PtIn2 on ZnTe(001) / ML-DFT-r2SCAN / specific interfacial energy 0.78 J/m^2
AuGa2 on Si(111), with segregated B / ML-DFT-r2SCAN / specific interfacial energy 0.81 J/m^2
N-terminated diamond(001) with a VIr3 overlayer / ML-DFT-r2SCAN / specific interfacial energy 4.01 J/m^2
Ga2AsSb(110) with a ZrRh3 overlayer / ML-DFT-r2SCAN / specific interfacial energy 0.19 J/m^2
Ge(110) with a LuB2 overlayer / ML-DFT-r2SCAN / specific interfacial energy 0.99 J/m^2
AlN(000-1) with a Ni3Sb overlayer / ML-DFT-r2SCAN / specific interfacial energy 1.99 J/m^2
β-Ga2O3(100) with a BaSi overlayer / ML-DFT-r2SCAN / specific interfacial energy -2.60 J/m^2
CdZnTe2(110) with a Nb overlayer / ML-DFT-r2SCAN / specific interfacial energy 0.70 J/m^2
β-Ga2O3(100) with a CrSi overlayer / ML-DFT-r2SCAN / specific interfacial energy 1.22 J/m^2
4H-SiC(000-1) with a ScIr2 overlayer / ML-DFT-r2SCAN / specific interfacial energy 0.93 J/m^2
ZnS(110) with a TaRh3 overlayer / ML-DFT-r2SCAN / specific interfacial energy 1.25 J/m^2
4H-SiC(0001) with a Nb3Ga2 overlayer / ML-DFT-r2SCAN / specific interfacial energy 2.22 J/m^2
SiGe(001) with a PtPb4 overlayer / ML-DFT-r2SCAN / specific interfacial energy 0.59 J/m^2
AlSb(001) with a VPt3 overlayer / ML-DFT-r2SCAN / specific interfacial energy -0.61 J/m^2
Ta2Co on F-terminated diamond(110) / ML-DFT-r2SCAN / specific interfacial energy -2.53 J/m^2
Si(111) with a CoSn2 overlayer, with interfacial Ga / ML-DFT-r2SCAN / specific interfacial energy 0.50 J/m^2